ML-r2SCAN+rVV10 predicts that Al–Zr–O glass (21.4 at.% Al, 15.5 at.% Zr and 63.1 at.% O) (remark: a learned potential made the glass) has a mass density of 4.3 g/cm³.
ML-r2SCAN+rVV10 gives Ta–Si–Sr–O–N glass (16.7 at.% Ta, 13.4 at.% Si, 2.6 at.% Sr, 59.2 at.% O and 8.1 at.% N) (remark: a learned potential made the glass) a mass density of 5.6 g/cm³.
ML-r2SCAN+rVV10 predicts that AgGeTe glass (atomic ratio Ag:Ge:Te = 54:6:40) (remark: a learned potential made the glass) has a mass density of 7.5 g/cm³.
ML-r2SCAN+rVV10 gives GaAlTe glass (atomic ratio Ga:Al:Te = 48:3:49) (remark: a learned potential made the glass) a mass density of 5.3 g/cm³.
ML-DFT (r2SCAN) predicts that AlCuSi glass (atomic ratio Al:Cu:Si = 75:14:11) (remark: a learned potential made the glass) has a mass density of 3.8 g/cm³.
ML-r2SCAN+rVV10 predicts that Ti–Mg–Al–O glass (20 at.% Ti, 11.9 at.% Mg, 6.5 at.% Al and 61.6 at.% O) (remark: a learned potential made the glass) has a mass density of 3.6 g/cm³.
ML-DFT (r2SCAN) gives WNiAlFe glass (atomic ratio W:Ni:Al:Fe = 46:22:21:11) (remark: a learned potential made the glass) a mass density of 13.0 g/cm³.
ML-r2SCAN+rVV10 gives amorphous Si38Zn35Ni27 oxide (remark: a learned potential made the glass) a mass density of 4.0 g/cm³.